Values estimated by a neural network for possibly hypothetical materials (not first-principles results).

The (0001) surface of Sc3Si2Te6 in R-3c was studied in ML-r2SCAN meta-GGA, where its surface energy equals 0.06 J/m2.
Within ML-r2SCAN+rVV10, amorphous P0.79Lu0.21O2.29 (remark: a learned potential made the glass) is found to have a ΔEf of -2.60 eV atom⁻¹.
Within ML-r2SCAN+D3, amorphous As12Te88 (remark: a learned potential made the glass) is found to have a formation energy E_f of 0.12 eV atom⁻¹.
Nb3Pb/AlN(0001) was studied in ML-r2SCAN with HSE06 band edges (remark: this method failed a lab check), where its ΦBn equals 2.41 eV.
Mn5Si3-type Ti5Si3(10-10)/orthorhombic SrH2(001) was studied in ML-r2SCAN+rVV10 with HSE06 band edges (remark: this method failed a lab check), where its ΦBn equals 0.67 eV.
the Rh(111)/Mo-terminated MoB2(0001) interface was studied in ML-r2SCAN+rVV10 (remark: this method failed a lab check), where its work of separation equals 5.74 J/m2.
Ba3ZrGaB3O11 in R-3 (at 300 K) was studied in ML-r2SCAN meta-GGA, where its isotopically pure κph equals 2.99 W/(m·K).
Within ML-r2SCAN meta-GGA, Al2Sn(BiO3)2F2 in I4_1/amd (remark: without LO-TO splitting) is found to have a highest Γ-point phonon frequency of 841 cm-1.
TiIr/Si(111) was studied in ML-r2SCAN with HSE06 band edges (remark: this method failed a lab check), where its ΦBn equals 0.40 eV.
Within ML-r2SCAN meta-GGA, NpGaFe2Si2 in R3m is found to have a formation energy of -0.29 eV atom⁻¹.
The (0 0 1) surface of Hf4MoPt4 in I4/m was studied in ML-r2SCAN meta-GGA, where its surface energy equals 1.87 J/m2.
Within ML-r2SCAN+rVV10 with HSE06 band edges, C on Te's site in Mg2Tl2Cd2Sn2Te7 in Pmmm (remark: further charges may be stable) is found to have an acceptor ionization energy (0/−) of 0.04 eV.
A S-on-Ca antisite (S(Ca)) in Ca4ZnS5 in R3m was studied in ML-HSE06 hybrid DFT (remark: further charges may be stable), where its (+/0) thermodynamic transition level above the valence band edge equals 0.92 eV.
Y3PdIr2In3 in P-62m was studied in ML-r2SCAN meta-GGA, where its plasma energy equals 3.74 eV.
The (1 2 0) surface of TiMn4 in I4/m was studied in ML-r2SCAN meta-GGA, where its vacuum work function equals 3.76 eV.
Ni8Zn in I4/mmm was studied in ML-r2SCAN meta-GGA, where its bulk modulus B0 equals 207 GPa.
GdTh2ScUSe10 in P21/c was studied in ML-r2SCAN meta-GGA, where its formation energy equals -1.82 eV atom⁻¹.
Within ML-r2SCAN+rVV10 with HSE06 band edges, Fm-3m Pt(111) on Fd-3m MgAl2O4(111) (remark: this method failed a lab check) is found to have a ΦBn of 3.98 eV.
amorphous Ga11Ge24Te65 was studied in ML-r2SCAN+rVV10 (remark: a learned potential made the glass), where its density equals 5.38 g/cm3.
Li2Al24Co7Cu6 in Cmcm was studied in ML-r2SCAN meta-GGA, where its plasma energy equals 3.40 eV.
The (1 1 0) surface of Heusler alloy Ru2TiGe was studied in ML-r2SCAN meta-GGA, where its vacuum work function equals 4.35 eV.
Within ML-HSE06 with spin–orbit coupling, the In0.8125Ga0.1875As/Al0.3125Ga0.6875P interface on Al0.8125Ga0.1875P(001) (remark: this method failed a lab check) is found to have a conduction-band edge of Al0.3125Ga0.6875P above that of In0.8125Ga0.1875As of 0.65 eV.
Within ML-r2SCAN meta-GGA, Pa7Fe9Co21 in Fd-3m is found to have a resistivity ρ at 300 K of 82 micro-ohm cm.
Within an ML model of a dielectric-dependent hybrid with spin–orbit coupling, SrZrO3/BiGa0.5Lu0.5O3 on KNbO3(001) (remark: this method failed a lab check) is found to have a conduction-band edge of BiGa0.5Lu0.5O3 above that of SrZrO3 of -1.03 eV.